Machine-learning estimates for possibly hypothetical materials

an ML model of a dielectric-dependent hybrid + SOC run on interface of YxBi1−xScO3 (x = 0.5) with CaHfxTi1−xO3 (x = 0.25), pseudomorphic on BaTiO3(001) (remark: this method failed a lab check) finished: conduction band offset of CaHf0.25Ti0.75O3 with respect to Y0.5Bi0.5ScO3 = -1.25 eV
ML-r2SCAN meta-GGA run on B10Hf7N2 [P-6m2], pair of B_Hf and Hf_B antisite defects, charge: 0 finished: E_f (close antisite pair) = 10.67 eV